{"compound": "GaAs0.4375P0.5625/Al0.625Ga0.375As0.5P0.5 heterojunction grown on In0.875Al0.125As(001)", "method": "ML-HSE06+SOC", "remark": "this method failed a lab check", "hole barrier from the first layer into the second [eV]": 0.32}
{"compound": "glassy gallium-silicon-arsenic-selenium (28 at.% Ga, 19 at.% Si, 10 at.% As and 43 at.% Se)", "method": "ML-r²SCAN+D3", "remark": "a learned potential made the glass", "predicted gap without tail states [eV]": 1.88}
{"compound": "Mg2ZnSe2S", "space_group": "Cmc21", "system": "Rh on Zn's site, in the growth that favours it most", "method": "ML-r²SCAN with HSE06 band edges", "remark": "further charges may be stable", "formation energy with Fermi level in mid gap [eV]": 1.75}
{"compound": "Br6 Cd2 Cl3 Na3 Zn1", "space_group": "No. 4", "system": "(10-2) surface plane", "method": "ML-DFT-r2SCAN", "ionization potential [eV]": 7.08}
{"compound": "As8 Ba5", "space_group": "No. 12", "method": "ML-DFT-r2SCAN", "remark": "without LO-TO splitting", "top optical phonon [cm⁻¹]": 256}
{"compound": "Ag3 H1 O8 Se2", "space_group": "No. 2", "method": "ML-DFT-r2SCAN", "shear modulus [GPa]": 9.1}
{"compound": "Pnma LaCrO3(100) on Pna21 BeSiN2(010)", "method": "ML-r²SCAN+rVV10 with HSE06 band edges", "valence offset (film less substrate) [eV]": -0.42}
{"compound": "Co in contact with Ge (001)", "method": "ML-DFT-r2SCAN", "interface energy [J/m²]": 1.72}
{"compound": "Ag2 Cd4 Se10 Si1 Zn3", "space_group": "No. 14", "method": "ML-DFT-HSE06", "energy of formation [eV per atom]": -0.65}
{"compound": "Ag1 Hg1 S3 Tl1", "space_group": "No. 9", "method": "ML-r²SCAN+rVV10", "predicted band gap [eV]": 0.00}
{"compound": "Hf1 Ru2 Se6", "space_group": "No. 31", "system": "(010) surface plane, from the bulk band edges", "method": "ML-DFT-HSE06", "ionization potential [eV]": 5.63}
{"compound": "tetragonal MgSb2O6 (001) on top of hexagonal NbN (10-11)", "method": "ML-r²SCAN+rVV10", "remark": "this method failed a lab check", "work of separation [J/m²]": 4.91}